compound	space group	case	functional	remark	result
amorphous Ni57B21Co19Ta3	-	-	ML-DFT-r2SCAN	a learned potential made the glass; the modulus is about 15% above a fully relaxed glass's	E-modulus 149 GPa
sodium lutetium fluoride(11-20) surface	P3	from the bulk band edges	ML-DFT-r2SCAN	-	ionization potential (IP) 9.13 eV
copper(II) chromate(011) surface	Cmcm	from the bulk band edges	ML-r2SCAN+U	-	ionization potential (IP) 7.80 eV
copper(II) sulfate(010) surface	Cmcm	from the bulk band edges	ML-r2SCAN+U	-	ionization potential (IP) 8.41 eV